Estimates for ideal, clean interfaces

crystal	method	remark	separation work [J/m^2]
Cu2CdSiS4(110) on a RbN3(101) substrate	ML-estimated r2SCAN+rVV10	-	0.59
Hf2Ge(211) on a Ni2B(110) substrate	ML-estimated r2SCAN+rVV10	-	4.24
V2AlC(0001) on a SnO2(101) substrate	ML-estimated r2SCAN+rVV10	this method failed a lab check: work of separation	4.75
Pd2B(101) on a cubic BN(110) substrate	ML-estimated r2SCAN+rVV10	this method failed a lab check: work of separation	1.04
UO3(100) on a PbZrO3(001) substrate	ML-estimated r2SCAN+rVV10	-	1.28
Rh2P(110) on a Ta5B6(010) substrate	ML-estimated r2SCAN+rVV10	-	4.23
C2/m Gd3BiO3(20-1) on Cmcm BaCu4S3(010)	ML-estimated r2SCAN+rVV10	-	1.42
Ag(111) on a ZnCr2O4(111) substrate	ML-estimated r2SCAN+rVV10	this method failed a lab check: work of separation	1.05